Machine-learning estimates, not calculations

Tin substituting for zinc next to a tin atom occupying a zinc site in zinc-blende ZnSe was studied in estimated HSE06, where its binding energy (positive if they attract) (between neutral defects) equals 0.32 eV.
Within ML-estimated HSE06, Ti substituting for Si paired with a Zr_Si substitution in β-Si3N4 is found to have a binding energy at E_F = the valence band's top of 0.09 eV.